crystal & space group & method & result \\
\hline
SrZr4Pt5 & P4/mmm & ML-DFT (r2SCAN) & imaginary part of the interband dielectric function at 2 eV 11.4 \\
Sr$_2$ScAlTe$_5$ & Cmc2$_1$ & ML-r2SCAN and r2SCAN+rVV10 & birefringence 0.142 \\
MgInRhF6 & P312 & ML-DFT (r2SCAN) & frequency of the uppermost LO branch as q → 0 547 cm-1 \\
barium digermanate & C2/c & ML-hybrid DFT (HSE06) & optical reflectivity at photon energies below E$_g$ 0.084 \\